Surrogate-model predictions for known or invented materials (not calculations).

ML-r2SCAN with spin–orbit coupling run on Lu2TeWCl2O8 [P63/m] finished: conduction spin splitting coefficient α = 0.0000 eV Å